Surrogate-model predictions

Q: What does ML-predicted r2SCAN+rVV10 give for P6_3/mmc V2AlC (0001)/P6_3/mmc Be (0001)?
A: The work of separation is 4.47 J/m².

Task: estimate the ML-predicted r2SCAN+rVV10 result for I4/mmm TiAl3 (101)/Cmcm ZrSi (010).
Answer: work of separation 2.9 J/m²

Task: estimate the ML-predicted r2SCAN+rVV10 result for Fm-3m PbTe (110)/F-43m BAs (110).
Answer: work of separation 0.95 J/m²

Q: What does ML-predicted r2SCAN+rVV10 give for R-3c Al2O3 (0001)/I-42d CuAlS2 (101)?
A: The work of separation is 0.64 J/m².

Q: What does ML-predicted r2SCAN+rVV10 give for Fm-3m ZrB12 (111)/Pnnm InS (010) (remark: this method failed a lab check: work of separation)?
A: The work of separation is 1.92 J/m².

Q: What does ML-predicted r2SCAN+rVV10 give for Pm-3m SrMg(111) on P4/nmm Ba2OTe(001) (remark: this method failed a lab check: work of separation)?
A: The work of separation is 0.53 J/m².

Task: estimate the ML-predicted r2SCAN+rVV10 result for Pm-3m Ni3Ge (110)/Pm-3m TiRe (110).
Answer: work of separation 5.36 J/m²

Task: estimate the ML-predicted r2SCAN+rVV10 result for P6/mmm LaZn5 (0001)/P6_422 TaSi2 (10-10).
Answer: work of separation 2.85 J/m²